A fitted model's guesses for real and hypothetical materials (not calculations).

[ML-r2SCAN] BaPdFe (P-6m2), neutral Fe vacancy, Fe-rich: formation energy = 0.21 eV